Predictions of a model fitted to DFT for real and hypothetical materials (not calculations).

| Formula | Functional | Remark | Young's modulus [GPa] |
|---|---|---|---|
| amorphous Ge32As12Lu6Se50 | ML-r²SCAN+rVV10 | a learned potential made the glass | 27 |
| a-Nb2O5-La2O3 (36 mol% La2O3, balance Nb2O5) | ML-r²SCAN+rVV10 | a learned potential made the glass | 74 |
| a-Al2O3-SiO2-SrO (35.5 mol% SiO2 and 22.7 mol% SrO, balance Al2O3) | ML-r²SCAN+rVV10 | a learned potential made the glass | 93 |
| amorphous Zr60Si40 oxide | ML-r²SCAN+rVV10 | a learned potential made the glass | 101 |
| a-Ge52S14Se15Te19 | ML-r²SCAN+rVV10 | a learned potential made the glass | 33 |
| a-HfO2-Nb2O5-MgO-Al2O3 (21.7 mol% MgO, 13.3 mol% Nb2O5 and 7.2 mol% Al2O3, balance HfO2) | ML-r²SCAN+rVV10 | a learned potential made the glass | 129 |
| amorphous Sb21Se79 | ML-r²SCAN+rVV10 | a learned potential made the glass | 16 |
| a-Ge37Se25Si14Te24 | ML-r²SCAN+rVV10 | a learned potential made the glass | 29 |
| a-S25Sb57Se18 | ML-r²SCAN+rVV10 | a learned potential made the glass | 24 |
| a-As49Ge18Se33 | ML-r²SCAN+rVV10 | a learned potential made the glass | 24 |
| amorphous Ni60Mn40 oxide | ML-r²SCAN+rVV10 | a learned potential made the glass | 85 |
| amorphous B75Ti14Hf11 oxide | ML-r²SCAN+rVV10 | a learned potential made the glass | 51 |
| amorphous Ge8Sc13S10Y69 | ML-r²SCAN+rVV10 | a learned potential made the glass | 51 |
| amorphous P32La68 | ML-r²SCAN+rVV10 | a learned potential made the glass | 45 |
| amorphous Ni70Ir24Ta6 | ML-r2SCAN | a learned potential made the glass; the modulus is about 15% above a fully relaxed glass's | 149 |
| a-Si0.3B0.15N0.55 (ρ = 2.277 g/cm³) | ML-r²SCAN+rVV10 | a learned potential made the glass | 173 |
| a-Ti0.82Ta0.18O2.09 | ML-r²SCAN+rVV10 | a learned potential made the glass | 116 |
| amorphous Hf/Sr-doped ZrO2 (9 cation % Hf and 4 cation % Sr) | ML-r²SCAN+rVV10 | a learned potential made the glass | 136 |
| a-Ag19Ge18Te63 | ML-r²SCAN+rVV10 | a learned potential made the glass | 30 |
| a-Nb2O5-TiO2-Ta2O5-ZrO2 (36 mol% Nb2O5, 13.2 mol% ZrO2 and 11 mol% Ta2O5, balance TiO2) | ML-r²SCAN+rVV10 | a learned potential made the glass | 88 |
| amorphous W52Zr48 oxide | ML-r²SCAN+rVV10 | a learned potential made the glass | 62 |
| a-Si0.9B0.1OxNy (N/(N+O) = 0.33) | ML-r²SCAN+rVV10 | a learned potential made the glass | 112 |
| amorphous Al53Ir33Zr14 oxynitride with 60% N | ML-r²SCAN+rVV10 | a learned potential made the glass | 162 |
| a-Si0.75Hf0.14Y0.11OxNy (N/(N+O) = 0.23) | ML-r²SCAN+rVV10 | a learned potential made the glass | 108 |
| a-Ge15Sb27Se21Te37 | ML-r²SCAN+rVV10 | a learned potential made the glass | 21 |
| amorphous Ni56Sb23Pt21 oxide | ML-r²SCAN+rVV10 | a learned potential made the glass | 96 |
| amorphous Cu36Ir10Pd4Ti50 alloy | ML-r2SCAN | a learned potential made the glass; the modulus is about 15% above a fully relaxed glass's | 103 |
| amorphous As62Sn24Y14 oxide | ML-r²SCAN+rVV10 | a learned potential made the glass | 69 |
| a-As38Se24Te38 | ML-r²SCAN+rVV10 | a learned potential made the glass | 18 |
| amorphous Hf55Mg34Al11 oxide | ML-r²SCAN+rVV10 | a learned potential made the glass | 145 |
| amorphous C94H6 at 2.649 g/cm³ | ML-r²SCAN+rVV10 | a learned potential made the glass | 456 |
| amorphous B20Co51Ni25Ta4 alloy | ML-r2SCAN | a learned potential made the glass; the modulus is about 15% above a fully relaxed glass's | 167 |